Cu2SeSnTe3Zn (P1) by ML-r²SCAN => estimated smallest valence-to-conduction band separation at the same k-point 0.2 eV
Au2CaGa2Sc3Y2 (P4/mmm) by ML-r²SCAN => average elastic wave velocity vm 2.7 km/s
tilasite (AsCaFMgO4), S-on-As substitution (S_As) by ML-DD-RSH-CAM (remark: further charges may be stable) => E_CBM - E(+/0) 2.1 eV
Rh5AuGa6 (Cmmm) by ML-r²SCAN => Im ε_inter at ħω = 3 eV 12